Provenance: each value below was estimated by a machine-learned model emulating the named method, and none was calculated or measured. Some random noise has been added.

For a system consisting of the Rh(001)/baddeleyite-type HfO2(-111) junction incorporating 4.6 H atoms per square nanometre (remark: not checked against measurements), the ML-estimated r2SCAN relaxed film-substrate work of separation is 0.8 J/m².
According to ML-estimated r2SCAN+rVV10, the relaxed work of separation for W(110) on MgO(110) (rock salt structure) with 3.3 atoms/nm² of N where the two meet (remark: this method failed a lab check: a work of adhesion's change between two substrates) equals 1.7 J/m².
Going by ML-estimated r2SCAN+rVV10, the work of separation after relaxation for an overlayer of Co(0001) on Ta-ended tungsten carbide-type TaN(10-11) with 2.5e14 Cl atoms per square centimetre at the buried interface (remark: this method has passed no lab check, and failed one on pairs that react) should be 2.2 J/m².
If you need the separation energy per unit area (after relaxation, impurity kept on the side that minimizes the energy) for a film of TiN(001) on HfSi(111) (FeB structure) with B at 0.27 monolayer coverage at the interface (remark: this method has passed no lab check, and failed one on pairs that react), ML-estimated r2SCAN+rVV10 gives 2.5 J/m².
[ML-estimated r2SCAN] The relaxed work of separation (cost per unit area of detaching the film, with the impurity on the more favourable face) for an interface holding P impurities at 1.2e15 cm⁻² between Cu(111) and Sr-ended SrZrO3(101) (orthorhombic perovskite structure) (remark: not checked against measurements) is about 0.2 J/m².
This section concerns Ta-ended tungsten carbide-type TaN(10-11) covered first with a sheet density of 3.7e14 Cl atoms per cm² and then with Ga(010) (remark: this method has passed no lab check, and failed one on pairs that react), whose film-substrate work of separation (including relaxation, with the impurity remaining on the surface where it is more stable) in ML-estimated r2SCAN+rVV10 is 1.5 J/m2.
At the ML-estimated r2SCAN level, the work of adhesion (energy per area to part the interface into relaxed surfaces, leaving the impurity where the energy is lower) for Nb(110) deposited over C at an areal density of 13.4 nm^-2 on matlockite-type LaOCl(001) (remark: not checked against measurements) is 0.1 J/m².
Q: What is the ML-estimated r2SCAN work of separation after relaxation for the Au(001)/α-MoB-type WB(112) stack with O at a dose of 5.2e14 cm^-2 between the layers (remark: not checked against measurements)? A: about 0.4 J/m².
In the case of the Pb(001)/TiO2-ended SrTiO3(001) (cubic perovskite structure) interface with 11.5 atoms/nm² of Ti (remark: not checked against measurements), the relaxed work of separation (impurity left on the energetically preferred surface) from ML-estimated r2SCAN is 2.3 J/m2.
Checked the ML-estimated r2SCAN relaxed separation work (lower of the values for leaving the impurity on the film or on the substrate) for the Ir(111)/Si3N4(0001) (α-silicon nitride structure) interface after the addition of B at a dose of 1.9e14 cm^-2 (remark: not checked against measurements) and got about 1.99 J/m².
Evaluating the work of separation after relaxation for Ru(0001) in contact with lithium niobate-type LiTaO3(10-10) across an interface containing H at a dose of 3.6e14 cm^-2 (remark: not checked against measurements) with ML-estimated r2SCAN gives 0.6 J/m².
Next is a film of NiAl(110) on rock salt-type TiC(110) with S at a coverage of 0.43 ML at the interface (remark: this method has passed no lab check, and failed one on pairs that react), where ML-estimated r2SCAN+rVV10 puts the relaxed interfacial work of separation at 1.20 J/m2.
ML-estimated r2SCAN | Bi(0001)/ruthenium diboride-type OsB2(110) with H at a coverage of 1.71 ML between film and substrate (remark: not checked against measurements) | work of separation after relaxation | 0.2 J/m2
With ML-estimated r2SCAN+rVV10, the interfacial work of separation for NiAl(110) bonded to TaN(11-20) (ε-TaN structure) with 4.8e14 atoms/cm² of C in between (remark: this method has passed no lab check, and failed one on pairs that react) is about 1.98 J/m2.
Within ML-estimated r2SCAN, the work of separation (relaxed separated slabs minus the joined interface, per unit area, with the impurity on its preferred side) for Cu(111) on paratellurite-type TeO2(101) with 0.69 ML of C trapped beneath the film (remark: not checked against measurements) comes to 0.2 J/m².
